Estimates, from a fitted model

Columns: ML-estimated direct gap [electron-volts]; ML-estimated total thermal conductivity [W/m·K]; ML-estimated band-gap energy [electronvolts]; ML-estimated formation enthalpy per atom [eV/atom]
C₄Co₄Si is 0.67 10.1 0.56 0.03
SrTe₂O₅ is 4.43 1.59 3.83 -1.79
Rb₂AgBiBr₆ is 2.64 0.366 2.10 -1.22
CdTmAgSe₃ is 2.15 0.79 1.80 -1.10
GeSe0.7S0.3 is 1.31 1.40 1.30 -0.30
Al0.44Ga1.56O3 is 5.48 9.9 5.27 -2.52
CaNb₃Se₆ [P6₃22] is 0.83 2.52 0.58 -1.26
Na₃AlAs₂ is 1.81 1.67 1.36 -0.63
CsAgSe is 1.89 0.59 1.72 -0.83
CsScS2 is 3.46 1.78 3.18 -2.01
TlSBr [Pnma] is 2.46 0.51 2.18 -0.47
ZnSiAg2Te4 is 1.63 0.69 1.60 -0.24
Ca14MnP11 [I41/acd] is 1.49 2.17 1.44 -1.25
MgErCuS₃ is 2.60 1.39 2.54 -1.62
Sn₀.₈Ge₀.₂Se is 0.94 0.83 0.90 -0.41
GeZr₀.₈Ti₀.₂Te₃ [Pnma] is 0.47 0.85 0.28 -0.66
Eu₃K₂Si₂Se₈ is 1.93 1.01 2.07 -1.56
GeS₀.₀₂Te₀.₉₈ is 0.40 1.64 0.66 -0.22
CrGaTe₃ is 0.74 1.67 0.39 -0.43
GaP₀.₉Bi₀.₁ is 1.70 10.4 1.59 -0.45
Sr₃Ga₀.₈Al₀.₂P₃ is 1.46 1.52 1.40 -1.14
Ba₀.₀₅Pb₀.₉₅Se is 0.66 1.36 0.29 -0.57
SbI is 1.02 0.92 0.94 -0.20
Cs0.96Rb0.04Tl0.9Cl3 is 2.47 0.481 2.47 -1.53
BaY₂O₄ is 5.19 2.62 5.22 -3.68
LaKTe₄Ge is 1.17 0.71 1.29 -0.98
Na₃VSe₄ is 1.52 0.84 1.70 -1.00
Ga₂CuS₄ is 1.60 3.14 1.56 -0.78
K3ScBr6 is 4.46 0.86 4.02 -2.02
RbBaAsS₄ is 3.04 0.99 2.93 -1.22
Rb₂CoP₄O₁₂ is 4.00 2.02 4.02 -2.40
K3Eu2Cl9 is 2.67 1.31 2.92 -2.37